ML-r2SCAN+rVV10 gives ZnLa2BaO5 (321) (I4/mcm) an ionization potential of 4.44 eV.
ML-r2SCAN+rVV10 with HSE06 band edges predicts that cubic Mg2Sn(111) on a cubic GeTe(100) substrate, fit 2 has a valence offset (film less substrate) of 0.20 eV.
ML-r2SCAN+rVV10 predicts that ZnCu2GeTe2S2 (P2_1) has a bulk modulus of 68 GPa.
an ML model of an optimally tuned hybrid with spin-orbit coupling predicts that SrY4Cd2Hg3F24 (R3) has a predicted band gap of 7.25 eV.
ML-DFT (r2SCAN) gives As4P2Se9 (Fd-3m) an electronic permittivity of 7.65.
ML-r2SCAN on a learned potential's paths gives Pr migration by the vacancy mechanism in PrInO3 (P63cm) (charge: 3, path: the easiest) a migration barrier of 2.88 eV.
ML-DFT (r2SCAN) predicts that Pt2Ba (10-11) (R-3) has a surface energy of 0.91 J/m².
ML-DFT (r2SCAN) gives CuGd2KS4 (Cmcm) (at T = 300 K) an isotopically pure lattice thermal conductivity of 2.86 W/(m K).
ML-DFT (r2SCAN) predicts that Re8Zr8AsP7 (30-31) (P-6m2) has a work function of 3.93 eV.
ML-hybrid DFT (HSE06) predicts that PdRb2Br3Cl (001) (Amm2) (from the bulk band edges) has an ionization potential of 5.91 eV.
ML-r2SCAN+U, with HSE06's ε∞ predicts that MnCdNa2F6 (Pna2_1) has a static permittivity of 7.5.
ML-r2SCAN+rVV10 with HSE06 band edges predicts that hexagonal MgMoN2(0001) on a cubic SrS(100) substrate has a valence offset (film less substrate) of 3.25 eV.
ML-r2SCAN+rVV10 gives Hf24Te11Se65 glass (remark: a learned potential made the glass) a Young's modulus of 31.8 GPa.
ML-r2SCAN+rVV10 with HSE06 band edges gives tetragonal AgAlTe2(103) with a tetragonal FePt(100) overlayer (remark: this method failed a lab check) an electron barrier of 1.30 eV.
ML-DFT (r2SCAN) gives Ge3Mg3Au2 (P4/mmm) a shear modulus of 18.9 GPa.
ML-DFT (r2SCAN) predicts that Rh4O9 (100) (C2/c) has a surface energy of 1.03 J/m².
ML-r2SCAN with HSE06 band edges gives La on Ca's site in CaZrGeO5 (P-1) (in the growth that favours it most) (remark: further charges may be stable) a formation energy with Fermi level in mid gap of -0.57 eV.
ML-r2SCAN with HSE06's shift predicts that Sc38Sb13Te49 glass (remark: a learned potential made the glass; this method failed a lab check) has a predicted Tauc gap of 1.41 eV.
ML-r2SCAN+rVV10 predicts that FeZrO3 (P2_1) has a shear modulus of 61 GPa.
ML-DFT (r2SCAN) gives Cr5Cu2S5 (C2/m) a plasma frequency of 1.37 eV.
ML-r2SCAN with HSE06 band edges gives a carbon-on-phosphorus substitution (C_{P}) in LaSiP3 (P2_1/c) (remark: further charges may be stable) a transition level above valence band (+1/0) of 0.08 eV.
ML-r2SCAN+rVV10 predicts that monolayer MoSSe (Se side down) on Al(100) has a unrelaxed work of separation of 0.41 J/m².
ML-r2SCAN+D3 gives Ge7Sb7Se86 glass (remark: a learned potential made the glass) a formation energy of 0.00 eV/atom.
an ML model of a learned potential gives amorphous As32Sb5Te34Se29 a density of 4.99 g/cm³.